Surrogate-model predictions

compound  case  functional  binding energy (positive if they attract) (Fermi level at the conduction band's bottom) [eV]
c-Si  P_Si substitutional defect with the Cu_Si substitutional defect as its nearest neighbour  ML-estimated HSE06  1.38